Formula	Symmetry	System	Theory	Remark	Result
Ta4GaC4 (tantalum gallium carbide)	I4/m, No. 87	(110) surface plane	ML-r2SCAN	-	adsorption energy of F by r2SCAN -1.7 eV
In0.3125Ga0.6875As0.3125Sb0.6875/AlSb (substrate: InAs(110))	-	-	ML-HSE06 with spin–orbit coupling	this method failed a lab check	hole barrier from the first layer into the second 0.3 eV
(120) Gd2SeO6 surface	P2_12_12_1, No. 19	from the bulk band edges	ML-r2SCAN	-	ionization potential 7.0 eV
Os on Ga2AsP(001)	-	-	ML-r2SCAN	-	interface energy 1.9 J/m²
ZrWB3 (zirconium tungsten boride)	Im-3m, No. 229	(100) surface plane	ML-RPBE	-	adsorption energy of CH3 by RPBE 0.0 eV
PtSi on AlN(000-1)	-	-	ML-r2SCAN	-	interface energy 1.5 J/m²
LiCl(100)/GeSe(001) interface	-	-	ML-r²SCAN+rVV10 with HSE06 band edges	-	valence offset (film less substrate) -2.9 eV
La4Mg3Tl intermetallic	I4/mmm, No. 139	-	ML-PBEsol	-	resistivity at 300 K 104 μΩ cm
LiPt5Cu3 intermetallic	P-3m1, No. 164	-	ML-r²SCAN, quasi-harmonic to first order	-	mean linear thermal expansion at 300 K by r2SCAN 11 10⁻⁶/K
SnTiON2	P2_1, No. 4	-	ML-r2SCAN	-	electronic permittivity 8
Tl3InBr4 (thallium indium bromide)	I4/mmm, No. 139	-	ML-HSE06	-	predicted band gap 1.9 eV
Sm3NSe3	Pnma, No. 62	-	ML-r2SCAN	-	static dielectric constant 18